Surrogate-model predictions

{"formula": "wurtzite aluminium nitride", "case": "nearest-neighbor Y_Al–Mn_Al pair", "xc": "estimated HSE06", "remark": "shallow levels aren't counted", "(0/+1) CTL above the VBM [eV]": 1.33}
{"formula": "ordered Hf0.5Zr0.5O2", "sg": "Pc", "case": "nearest-neighbor Si_Hf–Ga_O pair, long-range-ordered alloy", "xc": "estimated HSE06", "pair binding energy for neutral defects (isolated defects minus complex) [eV]": 2.13}
{"formula": "diamond cubic elemental silicon", "case": "nearest-neighbor Sb_Si–Pd_Si pair", "xc": "ML-predicted HSE06", "remark": "shallow levels aren't counted", "(0/+1) CTL above the VBM [eV]": 0.52}
{"formula": "aluminum(III) oxide (Al2O3)", "sg": "R-3c", "case": "interstitial Ru diffusion, corundum, +4 charge state", "xc": "estimated r2SCAN", "migration barrier [eV]": 4.78}
{"formula": "indium gallium zinc oxide (InGaZnO4)", "sg": "P2/m", "case": "nearest-neighbor N_i–Mn_i pair, long-range-ordered alloy", "xc": "surrogate HSE06", "remark": "shallow levels aren't counted", "(+2/+3) CTL above the VBM [eV]": 0.9}
{"formula": "SiC", "sg": "P63mc", "case": "Bi migration by the vacancy mechanism, 4H, on Si's site, paired with a vacancy of Si, charge -1", "xc": "surrogate HSE06", "migration barrier [eV]": 4.79}
{"formula": "magnesium monoxide (MgO)", "sg": "Fm-3m", "case": "interstitial Mn diffusion, rock-salt, +3 charge state", "xc": "ML-estimated HSE06", "migration barrier [eV]": 0.95}
{"formula": "wurtzite ZnO", "sg": "P63mc", "case": "Mg on Zn's site next to Ta on Zn's site", "xc": "surrogate HSE06", "remark": "shallow levels aren't counted", "(+1/+2) CTL above the VBM [eV]": 2.19}